Rough figures, taken from calculations and perturbed at random

Formula  Space group  System  Method  Remark  Result
diamond cubic Si  -  C_Si substitution paired with a Ni atom at an interstitial site  approximate HSE06  -  charge-conserving binding energy for C_Si(0) + Ni_i(0) → C_Si–Ni_i(0) 0.25 eV
Hf0.5Zr0.5O2 in hafnia's polar orthorhombic form, with Hf and Zr in alternate (001) planes  -  C atom occupying an O site paired with Y in place of one Zr atom  approximate HSE06  -  reaction energy gain for C_O(+3) + Y_Zr(-1) → C_O–Y_Zr(+2) 0.87 eV
wurtzite ZnO  -  Cu on the Zn sublattice and the Cl_O substitutional defect side by side  approximate HSE06  -  defect-pair binding energy for Cl_O(+1) + Cu_Zn(0) → Cl_O–Cu_Zn(+1) 0.23 eV
hexagonal La2O3  -  Si at a site normally held by La as a nearest neighbour of O at an interstitial site  approximate HSE06  -  binding energy for Si_La(+1) + O_i(-2) → Si_La–O_i(-1) 0.98 eV
h-BN  P63/mmc  H_i interstitial beside nitrogen replacing a boron atom  approximate HSE06  -  neutral complex dissociation energy 2.78 eV
4H-SiC  -  Al on the Si site next to a vacant Si site  approximate HSE06  Al_Si–v_Si can rearrange into a lower defect; v_Si can rearrange into a lower defect  association energy for Al_Si(-1) + v_Si(-1) → Al_Si–v_Si(-2) -0.66 eV
InGaZnO4  P2/m  nearest-neighbour pair of a single Mg atom replacing Zn and one Al atom in place of a host Ga atom, an ordered alloy  approximate HSE06  -  binding energy for all-neutral constituents 0.5 eV
o-HfO2  Pca21  Y_Hf substitutional defect with the Zr-on-Hf substitution as its nearest neighbour  approximate HSE06  -  binding energy, neutral complex from neutral partners -0.31 eV
HfSiO4  I41/amd  B on Si's site next to P on Si's site  approximate HSE06  some electrons of B_Si–P_Si(-4) may be the host's own; B_Si–P_Si(-4) may not be converged; some electrons of P_Si(-3) may be the host's own  binding energy (positive if they attract) (B_Si(-1) + P_Si(-3) → B_Si–P_Si(-4)) -0.39 eV
m-ZrO2  -  complex of a single Si atom replacing Zr and the V_O defect at nearest-neighbour separation  approximate HSE06  -  binding energy (positive if they attract) (between neutral defects) 1.22 eV
rock-salt MgO  -  single O vacancy adjacent to N at a site normally held by O  approximate HSE06  -  binding energy (positive if they attract) (between neutral defects) 1.76 eV
ZrSiO4  I41/amd  substitutional fluorine on the oxygen sublattice next to nitrogen on the oxygen site  approximate HSE06  -  binding energy of the pair in charge state +1 0.48 eV
beta-Si3N4  P63/m  Al_Si substitutional defect and the B_Si substitutional defect on neighbouring sites  approximate HSE06  -  binding energy for Al_Si(-1) + B_Si(-1) → Al_Si–B_Si(-2) -0.54 eV
β-Ga2O3  -  C on O's site next to Sn on Ga's site  approximate HSE06  -  binding energy for C_O(-2) + Sn_Ga(+1) → C_O–Sn_Ga(-1) 1.92 eV
rutile SnO2  -  Ga atom occupying a Sn site next to a Zn atom occupying a Sn site  approximate HSE06  the host may rearrange around Ga_Sn–Zn_Sn(0)  binding energy of the neutral pair 1.54 eV
germanium  -  Al occupying one Ge site immediately neighbouring C at a site normally held by Ge  approximate HSE06  -  neutral complex dissociation energy 0.79 eV